ML-r2SCAN+rVV10 predicts that a (10-1) slab of PS$_2$ [No. 4] has an E − E$_{VBM}$ of occupied surface states of 0.20 eV.
ML-r2SCAN gives CuLi$_4$Pd [No. 65] a formation enthalpy with spin-orbit coupling of -0.3 eV atom⁻¹.
ML-r2SCAN gives Ac$_3$Mo$_{18}$Se$_{16}$Te$_8$ [No. 121] a tensile modulus of 80 GPa.
ML-r2SCAN+rVV10 predicts that BaH$_{14}$S$_8$Si$_{16}$ [No. 15] has an energy separation ΔE to the next valence band of 0.00 eV.
ML-r2SCAN gives V3Zn2C [P4132] an ε$_2$ at 2 eV excluding the intraband (Drude) term of 22.
ML-r2SCAN predicts that Co$_3$InNi$_3$ [No. 174] has an absolute spin polarisation at the Fermi level of 61 %.
ML-r2SCAN gives La2Ni6B [R-3m] a best-axis ρλ of 20 ×10⁻¹⁶ Ω m².
ML-r2SCAN predicts that Al$_3$Pd$_2$RhS$_3$ [No. 189] has a DOS at E$_F$ of 0.30 per eV per atom.
ML-r2SCAN+rVV10 with HSE06 band edges gives a film of tetragonal CuInS$_2$(101) on cubic CsCl(110), coincidence cell 3 a conduction-band offset (CuInS$_2$ minus CsCl) of -3.1 eV.
ML-r2SCAN shifted to the HSE06 gap gives AgTlHgF6 [P-31c] an Abbe number V$_d$ of 11.
ML-r2SCAN+rVV10 predicts that CuRuSb$_6$ [No. 160] has a mass density of 7.5 g cm⁻³.
ML-r2SCAN predicts that CaIn$_2$Sn$_3$ [No. 123] has a DOS at E$_F$ of 0.45 per eV per atom.
ML-r2SCAN+rVV10 gives amorphous Sb36As8Se44S12 (remark: a learned potential made the glass) a bond length (mean) of 2.60 Å.
ML-r2SCAN+U+rVV10 gives a (100) slab of BrIrO [No. 59] (from the bulk band edges) an electron affinity of 4.9 eV.
ML-r2SCAN+rVV10 and r2SCAN predicts that Ba$_8$K$_4$S$_9$Sr$_8$Te$_9$ [No. 129] has an electron Fröhlich coupling constant of 2.3.
ML-r2SCAN gives La3Ni2CuMn3 [P-62m] a visible transmittance T$_{vis}$ at a film thickness of 10 nm of 23 %.
ML-r2SCAN predicts that Fe$_2$O$_9$W$_2$ [No. 11] has a Ranganathan–Ostoja-Starzewski anisotropy index of 1.3.
ML-r2SCAN gives Ca$_3$Cu$_4$Sn$_4$ [No. 217] a C$_{abs}$/V of a small sphere in water (700–1350 nm) of 6.1 μm²/μm³.
ML-r2SCAN predicts that ordered Mg$_{0.5}$Zn$_{0.5}$S [No. 122] has a vibrational free energy at 200 K of 26 meV per atom.
ML-r2SCAN predicts that AlFeMnV [No. 216] has a largest sphere-integrated spin magnetic moment of 3.1 Bohr magnetons.
ML-r2SCAN+rVV10 predicts that Co$_2$InS$_6$W [No. 12] has an atomic volume of 19 Å3/atom.
ML-r2SCAN gives In$_2$Mn$_3$TaY$_2$ [No. 166] a wavelength of the reflectance dip of 488 nm.
ML-r2SCAN+rVV10 gives EuF2 [P21/c] (at 300 K) an upper cut-off frequency enclosing 50% of the integrated spectral thermal conductivity κ(ω) of 43 cm-1.
ML-r2SCAN predicts that MgN$_3$V$_2$ [No. 8] has a C66 of 168 GPa.
ML-r2SCAN predicts that Sr3YRhO6 [R-3c] has a total infrared intensity of 6701 km/mol.
ML-r2SCAN gives Ge$_2$KTe$_3$Tl [No. 198] a band gap E$_g$ neglecting spin-orbit coupling (r2SCAN) of 1.3 eV.
ML-r2SCAN gives ScNaF₄ [#88] a RI of 1.52.
ML-r2SCAN+rVV10 gives Bi$_2$Br$_{12}$CaLi$_2$Mg [No. 8] an energy separation ΔE to the next valence band of 0.13 eV.
ML-r2SCAN predicts that MgNb$_2$S$_4$ [No. 12] has a R at λ = 550 nm of 33 %.
ML-r2SCAN gives C$_2$Ca$_9$Ga$_9$N [No. 173] a C33 of 95 GPa.
ML-r2SCAN+U predicts that O$_6$SiSrW [No. 163] has an effective mass of electrons along the crystallographic c axis of 6 mₑ.
ML-r2SCAN + spin-orbit coupling gives LiUMgO4 [Imma] a spin splitting Δ$_{CB}$ of 0 meV.